Estimated by a model fitted to DFT

estimated r2SCAN predicts that copper hopping between interstitial positions in tetragonal tin monoxide (doubly positive) has a migration barrier of 0.63 eV.
estimated r2SCAN predicts that manganese hopping between interstitial positions in cuprite cuprous oxide (triply positive) has a migration barrier of 0.69 eV.
ML-r2SCAN predicts that carbon hopping between interstitial positions in α-quartz silica (doubly negative) has a migration barrier of 2.06 eV.
ML-estimated HSE06 gives carbon hopping between interstitial positions in monoclinic hafnium oxide (net charge 0) a migration barrier of 2.15 eV.
ML-r2SCAN predicts that arsenic hopping between interstitial positions in rhombohedral lanthanum aluminate (triply positive) has a migration barrier of 2.05 eV.
ML-predicted HSE06 predicts that silver hopping between interstitial positions in wurtzite aluminum nitride (doubly positive) has a migration barrier of 1.01 eV.
estimated HSE06 predicts that iron hopping between interstitial positions in rutile titanium dioxide (triply positive) has a migration barrier of 1.28 eV.
surrogate r2SCAN predicts that migration of the Sc_N–V_N pair in rock-salt zirconium nitride has a migration barrier of 3.69 eV.
surrogate HSE06 gives selenium hopping between interstitial positions in orthorhombic disilicon dinitride oxide (doubly positive) a migration barrier of 0.86 eV.
ML-estimated r2SCAN predicts that gallium hopping between interstitial positions in diamond-cubic silicon (net charge 0) has a migration barrier of 1.07 eV.
ML-HSE06 predicts that migration of the Lu_Al–V_Al pair in corundum alumina (triply negative) has a migration barrier of 2.52 eV.
ML-predicted HSE06 predicts that Se migration by the vacancy mechanism in BeO (P63mc) (wurtzite, on O's site, paired with a vacancy of O, charge +2) has a migration barrier of 4.24 eV.
ML-r2SCAN gives niobium hopping between interstitial positions in α-quartz germanium dioxide (triply positive) a migration barrier of 1.61 eV.
surrogate r2SCAN gives K migration by the interstitial mechanism in SnO2 (P42/mnm) (rutile, charge +1) a migration barrier of 0.31 eV.
ML-estimated r2SCAN gives I migration by the interstitial mechanism in Y3Al5O12 (Ia-3d) (garnet, charge -1) a migration barrier of 0.98 eV.
surrogate r2SCAN predicts that cobalt hopping between interstitial positions in zinc-blende ZnTe (net charge 0) has a migration barrier of 0.36 eV.
estimated r2SCAN gives phosphorus hopping between interstitial positions in zinc-blende aluminum arsenide (singly negative) a migration barrier of 0.92 eV.
estimated HSE06 gives Si migration by the vacancy mechanism in GaSb (F-43m) (zinc-blende, on Ga's site, paired with a vacancy of Ga, charge -1) a migration barrier of 1.82 eV.
ML-predicted r2SCAN gives barium hopping between interstitial positions in zircon-type hafnium silicate (doubly positive) a migration barrier of 0.75 eV.
estimated HSE06 predicts that Lu migration by the vacancy mechanism in SiC (P63mc) (4H, on C's site, paired with a vacancy of C, charge -2) has a migration barrier of 4.46 eV.
estimated r2SCAN predicts that antimony hopping between interstitial positions in diamond-cubic germanium (triply positive) has a migration barrier of 1.41 eV.
ML-r2SCAN gives migration of the As_O–V_O pair in bixbyite yttrium oxide (singly negative) a migration barrier of 2.79 eV.
ML-r2SCAN gives hafnium hopping between interstitial positions in zinc-blende cadmium telluride (doubly positive) a migration barrier of 1.02 eV.
ML-r2SCAN predicts that migration of the N_P–V_P pair in zinc-blende gallium phosphide (singly negative) has a migration barrier of 2.67 eV.
ML-estimated r2SCAN predicts that arsenic hopping between interstitial positions in bulk 2H-tungsten disulfide (singly positive) has a migration barrier of 0.78 eV.
ML-r2SCAN gives Te migration by the vacancy mechanism in ZrO2 (P21/c) (monoclinic, on O's site, paired with a vacancy of O, charge 0) a migration barrier of 3.05 eV.
ML-HSE06 gives potassium hopping between interstitial positions in zinc-blende boron nitride (singly positive) a migration barrier of 1.63 eV.
surrogate r2SCAN gives vanadium hopping between interstitial positions in zinc-blende boron arsenide (doubly positive) a migration barrier of 2.78 eV.
surrogate HSE06 gives Ta migration by the interstitial mechanism in ZnS (F-43m) (zinc-blende, charge +4) a migration barrier of 1.71 eV.
ML-predicted r2SCAN gives Ga migration by the vacancy mechanism in Pt (Fm-3m) (fcc, on Pt's site, paired with a vacancy of Pt) a migration barrier of 1.21 eV.
estimated r2SCAN gives calcium hopping between interstitial positions in bulk 2H-tungsten diselenide (doubly positive) a migration barrier of 1.5 eV.
surrogate r2SCAN gives migration of the Fe_Nb–V_Nb pair in bcc niobium a migration barrier of 1.18 eV.